Surrogate-model predictions

| Formula | Symmetry | Case | Functional | Result |
|---|---|---|---|---|
| HfO2 | Pca21 | Mn on Hf's site next to interstitial H | ML-estimated DFT-HSE06 | Eb (Mn_{Hf}[+] + H_{i}[+] -> (Mn_{Hf}–H_{i})[2+], positive = bound) 0.08 eV |
| alpha-quartz SiO2 | P3_221, No. 154 | complex formed by a Fe interstitial and Ga on the O site | surrogate DFT-HSE06 | Eb (Ga_{O}[3+] + Fe_{i}[+] -> (Ga_{O}–Fe_{i})[4+], positive = bound) -1.09 eV |